# Surrogate-model predictions for materials that may not exist (not first-principles results)

ML-r2SCAN+rVV10 predicts that the cubic ScPd₃ (100)/cubic niobium nitride (100) interface, coincidence cell 2 (remark: this method failed a lab check) has a separation work of 2.45 J/m2.
ML-r²SCAN predicts that Al₂Ga₂Mg₂As₄SeS (112̄0) (space group P3m1, no. 156) has a valence band maximum below the vacuum level of 5.46 eV.
ML-r2SCAN+rVV10 predicts that SnAsS (space group P3̄m1, no. 164) has a modulus of rigidity of 19.0 GPa.
ML-r²SCAN gives GaZn₂PtSc₄ (101̄4) (space group R3̄m, no. 166) a work function of 3.49 eV.
ML-r2SCAN+rVV10 gives NaInAl2Cl8 (space group R-3) a hole effective mass of 6.8 m_e.
ML-r2SCAN+rVV10 predicts that V₂O₅ (space group P6₃/mmc, no. 194) has a ΔHf of -2.37 eV atom⁻¹.
ML-HSE predicts that CaPdO(AsO4) (space group P-1) has an estimated band-gap energy of 1.17 eV.
ML-r2SCAN with HSE06's shift predicts that a-S₄₆Si₉Te₄₅ (remark: a learned potential made the glass; this method failed a lab check) has an estimated optical gap E_opt from Tauc extrapolation of 0.77 eV.